Ca4Sb2O in I4/mmm, #139, Li dopant on a Ca site; ML-HSE06 (remark: further charges may be stable); (0/-) level relative to the valence band maximum 0.00 eV
SrAu2S2 in I41/amd, #141, Mn dopant on a Sr site; ML-HSE06 (remark: further charges may be stable); (0/-) level relative to the valence band maximum 2.10 eV
CaSnF6 in Fm-3m, #225, N dopant on a Sn site; ML-HSE06 (remark: further charges may be stable); (0/-) level relative to the valence band maximum 4.87 eV
Ca5Al2P6 in Pbam, #55, P vacancy defect; ML-HSE06 (remark: further charges may be stable); (0/-) level relative to the valence band maximum 0.96 eV
RbGa4N5 in P21/c, #14, Ga vacancy defect; ML-HSE06 (remark: further charges may be stable); (0/-) level relative to the valence band maximum 1.45 eV
post-perovskite zinc metagermanate, Ga dopant on a Ge site; ML-HSE06 (remark: further charges may be stable); (0/-) level relative to the valence band maximum 0.58 eV
SrMgP3O2N5 in P21/c, Li on Mg's site; ML-HSE06 (remark: further charges may be stable); (0/-) level relative to the valence band maximum 0.48 eV
CuAlF5 in C2/c, #15, F vacancy defect; ML-r2SCAN with HSE06 band edges (remark: further charges may be stable); (0/-) level relative to the valence band maximum 4.91 eV
Ba3P2Se8 in P21/c, O on Se's site; ML-HSE06 (remark: further charges may be stable); (0/-) level relative to the valence band maximum 2.24 eV
YAgTe2 in P-421m, #113, N dopant on a Te site; ML-HSE06 (remark: further charges may be stable); (0/-) level relative to the valence band maximum 0.01 eV
NaPbAlF6 in P-1, #2, S dopant on a F site; ML-r2SCAN with HSE06 band edges (remark: further charges may be stable); (0/-) level relative to the valence band maximum 2.92 eV
WS2 (tungsten disulfide) in P63/mmc, #194, Nb dopant on a W site; ML-r2SCAN+rVV10 with HSE06 band edges (remark: further charges may be stable); (0/-) level relative to the valence band maximum 0.09 eV
Ac2PdSiO6 in P21/c, interstitial Pd; ML-HSE06 (remark: further charges may be stable); (0/-) level relative to the valence band maximum 2.38 eV
ordered GaSb0.5P0.5 in Pna21, #33, Ga self-interstitial; ML-r2SCAN+rVV10 with HSE06 band edges (remark: further charges may be stable); (0/-) level relative to the valence band maximum 1.31 eV
K2LiInAs2 in Cmce, C on As's site; ML-HSE06 (remark: further charges may be stable); (0/-) level relative to the valence band maximum 0.73 eV
Sr2OsO5(OH) in P1, #1, O vacancy defect; ML-r2SCAN with HSE06 band edges (remark: further charges may be stable); (0/-) level relative to the valence band maximum 1.52 eV